Values estimated by a neural network (not calculations):

Calculations on Sr(001) on Al2O3(100) (β-gallia structure) with ML-r²SCAN+rVV10 (remark: this method failed a lab check) yield an ideal work of separation of 0.5 J/m². With ML-r²SCAN+rVV10, we obtain for Zr(0001) deposited on HfC(001) (remark: this method failed a lab check) an ideal work of separation of 3.2 J/m². Calculations on Mo(110) deposited on B-ended AlB2(0001) with ML-r²SCAN+rVV10 (remark: this method failed a lab check) yield an ideal work of separation of 5.2 J/m². Calculations on Cd(0001) on Nb-ended Nb2AlC(0001) (211 MAX structure) with ML-r²SCAN+rVV10 (remark: this method failed a lab check) yield an ideal work of separation of 3.0 J/m². With ML-r²SCAN+rVV10, we obtain for CoAl(110) deposited on N-ended Ti3AlN(001) (remark: this method failed a lab check) an ideal work of separation of 3.1 J/m². With ML-r²SCAN+rVV10, we obtain for Ru(0001) deposited on V-ended SrVO3(001) (remark: this method failed a lab check) an ideal work of separation of 2.3 J/m². Calculations on Pt(111) deposited on KCl(001) with ML-r²SCAN+rVV10 (remark: this method failed a lab check) yield an ideal work of separation of 0.5 J/m². Calculations on Sr(001) deposited on B-ended VB2(0001) with ML-r²SCAN+rVV10 (remark: this method failed a lab check) yield an ideal work of separation of 2.7 J/m². Calculations on Ru(0001) on KCl(110) (rock salt structure) with ML-r²SCAN+rVV10 (remark: this method failed a lab check) yield an ideal work of separation of 0.5 J/m². With ML-r²SCAN+rVV10, we obtain for TiAl(101) on ThO2(111) (fluorite structure) (remark: this method failed a lab check) an ideal work of separation of 1.3 J/m². Calculations on Ta(110) deposited on Sc2Si2O7(110) with ML-r²SCAN+rVV10 (remark: this method failed a lab check) yield an ideal work of separation of 1.6 J/m². Calculations on NiAl(110) deposited on Li3PO4(010) with ML-r²SCAN+rVV10 (remark: this method failed a lab check) yield an ideal work of separation of 0.5 J/m². Calculations on Pt3Sn(111) deposited on Si2N2O(110) with ML-r²SCAN+rVV10 (remark: this method failed a lab check) yield an ideal work of separation of 1.9 J/m². Calculations on Al3Sc(111) deposited on La-ended La2SiO5(010) with ML-r²SCAN+rVV10 (remark: this method failed a lab check) yield an ideal work of separation of 1.0 J/m². Calculations on V(110) deposited on La-ended La2SiO5(010) with ML-r²SCAN+rVV10 (remark: this method failed a lab check) yield an ideal work of separation of 1.7 J/m². Calculations on Sc(0001) deposited on N-ended MoN(11−20) with ML-r²SCAN+rVV10 (remark: this method failed a lab check) yield an ideal work of separation of 4.5 J/m². Calculations on W(110) deposited on B-ended TaB2(0001) with ML-r²SCAN+rVV10 (remark: this method failed a lab check) yield an ideal work of separation of 5.2 J/m². With ML-r²SCAN+rVV10, we obtain for AgMg(110) deposited on Y2Si2O7(111) (remark: this method failed a lab check) an ideal work of separation of 0.9 J/m². Calculations on Pd(111) on YB2(10−11) (aluminium diboride structure) with ML-r²SCAN+rVV10 (remark: this method failed a lab check) yield an ideal work of separation of 3.9 J/m². Calculations on Pb(111) on PtSi(011) (MnP structure) with ML-r²SCAN+rVV10 (remark: this method failed a lab check) yield an ideal work of separation of 1.4 J/m². With ML-r²SCAN+rVV10, we obtain for Ba(110) deposited on MgAl2O4(001) (remark: this method failed a lab check) an ideal work of separation of 0.6 J/m². Calculations on Cu3Au(111) on Ti-ended Ti2SC(0001) (211 MAX structure) with ML-r²SCAN+rVV10 (remark: this method failed a lab check) yield an ideal work of separation of 4.0 J/m². With ML-r²SCAN+rVV10, we obtain for Pt(111) deposited on RuB2(110) (remark: this method failed a lab check) an ideal work of separation of 4.2 J/m². With ML-r²SCAN+rVV10, we obtain for Ce(001) on Ni2Si(101) (Co2Si structure) (remark: this method failed a lab check) an ideal work of separation of 3.5 J/m². With ML-r²SCAN+rVV10, we obtain for Tl(0001) deposited on BaO-ended BaTiO3(001) (remark: this method failed a lab check) an ideal work of separation of 0.4 J/m². Calculations on Co(0001) deposited on ZnO(10−10) with ML-r²SCAN+rVV10 (remark: this method failed a lab check) yield an ideal work of separation of 1.8 J/m². With ML-r²SCAN+rVV10, we obtain for Ir(001) deposited on Ca-ended CaTiO3(010) (remark: this method failed a lab check) an ideal work of separation of 1.4 J/m². Calculations on Bi(0001) deposited on MgTiO3(0001) with ML-r²SCAN+rVV10 (remark: this method failed a lab check) yield an ideal work of separation of 0.4 J/m². Calculations on CuPd(110) deposited on LaOBr(001) with ML-r²SCAN+rVV10 (remark: this method failed a lab check) yield an ideal work of separation of 0.6 J/m². Calculations on Pd(111) deposited on SnO(001) with ML-r²SCAN+rVV10 (remark: this method failed a lab check) yield an ideal work of separation of 2.3 J/m². With ML-r²SCAN+rVV10, we obtain for La(001) deposited on MoC(10−10) (remark: this method failed a lab check) an ideal work of separation of 3.6 J/m². Calculations on Y(0001) deposited on Si-ended Mo3Si(110) with ML-r²SCAN+rVV10 (remark: this method failed a lab check) yield an ideal work of separation of 3.2 J/m².